ML estimates for known or invented materials (not calculations)

We ran ML-r2SCAN+U on MnNb2Sb3P3O21 [P3m1] and found that its minimum lattice thermal conductivity is 1.25 W/(m·K).

When orthorhombic Na<sub>3</sub>Y<sub>4</sub>Ag<sub>3</sub>Ru<sub>3</sub>O<sub>17</sub> [Imma] is calculated with ML-DFT (r2SCAN), the minimum lattice thermal conductivity is 1.15 W/(m·K).

We ran ML-DFT (r2SCAN) on RhPt3Hg5 [I4mm] (remark: probably metallic, and in good metals electrons carry most of the heat) and found that its minimum lattice thermal conductivity is 0.442 W/(m·K).

We ran ML-DFT (r2SCAN) on Sn2MgPtO6 [Fm-3m] and found that its minimum lattice thermal conductivity is 1.34 W/(m·K).

When monoclinic InSn<sub>2</sub>OTe<sub>4</sub> [P2/m] is calculated with ML-r2SCAN+rVV10 (remark: probably metallic, and in good metals electrons carry most of the heat), the minimum lattice thermal conductivity is 0.426 W/(m·K).

When monoclinic RbSm(CO<sub>3</sub>)<sub>2</sub> [C2/c] is calculated with ML-r2SCAN+rVV10, the minimum lattice thermal conductivity is 0.90 W/(m·K).

When monoclinic Hf<sub>2</sub>TiS<sub>4</sub> [C2/m] is calculated with ML-DFT (r2SCAN) (remark: probably metallic, and in good metals electrons carry most of the heat), the minimum lattice thermal conductivity is 0.83 W/(m·K).

When cubic Ca<sub>4</sub>Zr<sub>6</sub>O<sub>12</sub>Te [I-43m] is calculated with ML-DFT (r2SCAN), the minimum lattice thermal conductivity is 1.06 W/(m·K).

We ran ML-DFT (r2SCAN) on cubic Mn<sub>3</sub>Ni<sub>24</sub>Si<sub>5</sub> [Pm-3m] (remark: probably metallic, and in good metals electrons carry most of the heat) and found that its minimum lattice thermal conductivity is 1.55 W/(m·K).

When triclinic C<sub>14</sub>H<sub>14</sub>Sn [P-1] is calculated with ML-DFT (r2SCAN), the minimum lattice thermal conductivity is 0.822 W/(m·K).

We ran ML-DFT (r2SCAN) on monoclinic Ca<sub>2</sub>Sc<sub>3</sub>O<sub>6</sub> [C2/m] (remark: probably metallic, and in good metals electrons carry most of the heat) and found that its minimum lattice thermal conductivity is 1.87 W/(m·K).

When MnIn24Mo [P63/mmc] is calculated with ML-DFT (r2SCAN) (remark: probably metallic, and in good metals electrons carry most of the heat), the minimum lattice thermal conductivity is 0.351 W/(m·K).